README: all listed values are machine-learned estimates of what the stated method would give and should not be cited as calculations or measurements. Some random noise has been added.

What does surrogate r2SCAN+rVV10 give for the relaxed work of separation (cost per unit area of detaching the film, with the impurity on the more favourable face) of the CuPd(110)-on-ZnGa2O4(001) (spinel structure) interface carrying C at a coverage of 0.33 ML (remark: this method failed a lab check: a work of adhesion's change between two substrates)? about 1.1 J/m2.
Question: For Au(111)/NbN(001) (rock salt structure) with an amount of F equivalent to 0.19 ML between film and substrate (remark: this method has passed no lab check, and failed one on pairs that react), what is the relaxed separation work in surrogate r2SCAN+rVV10? Answer: about 0.79 J/m².
When CuAu(101) on NaF(001) (rock salt structure) with 7.2 atoms of O per square nanometre trapped beneath the film (remark: not checked against measurements) is treated with surrogate r2SCAN, the relaxed separation energy per unit area is 0.13 J/m2.
The work of separation after relaxation obtained with surrogate r2SCAN for an interface holding Ti at a coverage of 0.58 ML between Nb(110) and TiAl-ended antiperovskite-type Ti3AlN(111) (remark: not checked against measurements) is about 3.1 J/m².
The relaxed work of separation (impurity left on the energetically preferred surface) for the Cu(001)/molybdenum disilicide-type MoSi2(001) stack with 9.8 atoms of C per square nanometre between the layers (remark: this method has passed no lab check, and failed one on pairs that react), according to surrogate r2SCAN+rVV10, is 2.0 J/m².
Property: impurity-modified work of separation; system: In(101) deposited over an amount of Cl equivalent to 0.67 ML on La-ended X1 oxyorthosilicate-type La2SiO5(010) (remark: not checked against measurements); surrogate r2SCAN value: 0.7 J/m².
The surrogate r2SCAN prediction for the film-substrate work of separation (including relaxation, with the impurity remaining on the surface where it is more stable) of baddeleyite-type ZrO2(-111) coated with Ag(111), with 6.0 atoms of O per square nanometre at the boundary (remark: not checked against measurements) is 0.91 J/m2.
Entry for the TiN(001)-on-VB(111) (CrB structure) interface carrying a sheet density of 8.6e14 O atoms per cm² (remark: this method has passed no lab check, and failed one on pairs that react): surrogate r2SCAN+rVV10 work of separation after relaxation = about 1.2 J/m2.
We consider CuZn(110) bonded to C40-type TaSi2(11-21) with an amount of N equivalent to 0.30 ML in between (remark: this method has passed no lab check, and failed one on pairs that react), for which the surrogate r2SCAN+rVV10 relaxed work of separation (impurity left on the energetically preferred surface) is about 1.44 J/m2.
Surrogate r2SCAN+rVV10 puts the relaxed separation work for In(101) in contact with fluorite-type CeO2(111) across an interface containing O at a dose of 7.9e14 cm^-2 (remark: this method failed a lab check: a work of adhesion's change between two substrates) at 1.46 J/m2.
The entry for Rh(111)/orthorhombic perovskite-type LaScO3(001) with an amount of Ti equivalent to 0.67 ML between film and substrate (remark: not checked against measurements) records the surrogate r2SCAN interfacial work of separation (both surfaces relaxed, impurity retained by the one that binds it more strongly) as about 2.33 J/m2.
Question: For the Nb(110)-on-BaF2(110) (fluorite structure) interface carrying Al at a dose of 1.0e15 cm^-2 (remark: not checked against measurements), what is the relaxed separation work (lower of the values for leaving the impurity on the film or on the substrate) in surrogate r2SCAN? Answer: about 0.54 J/m2.
The surrogate r2SCAN prediction for the impurity-modified work of separation of NiAl(110) in contact with NiSi(111) (MnP structure) across an interface containing Ti at a coverage of 1/3 ML (remark: not checked against measurements) is 2.26 J/m2.
For Ag(001) on Nb2O5(111) (B-type pentoxide structure) with B at a coverage of 0.92 ML trapped beneath the film (remark: not checked against measurements), the relaxed film-substrate work of separation at the surrogate r2SCAN level of theory is 0.8 J/m2.
Turning to the Pb(111)/Nb-ended NbB2(0001) (aluminium diboride structure) stack with C at 1.29 monolayer coverage between the layers (remark: this method has passed no lab check, and failed one on pairs that react), the surrogate r2SCAN+rVV10 relaxed adhesion energy (work per area to split the interface, minimized over which surface keeps the impurity) amounts to about 1.52 J/m².
The film-substrate work of separation (including relaxation, with the impurity remaining on the surface where it is more stable) obtained with surrogate r2SCAN for the Ag(111)-on-SrO-ended cubic perovskite-type SrTiO3(001) interface carrying an amount of O equivalent to 1 ML (remark: not checked against measurements) is 0.8 J/m2.
Surrogate r2SCAN+rVV10 relaxed separation energy per unit area for a film of W(110) on TaN-ended ε-Fe2N-type Ta2N(10-11) with a sheet density of 4.2e14 C atoms per cm² at the interface (remark: this method has passed no lab check, and failed one on pairs that react): about 3.65 J/m2.
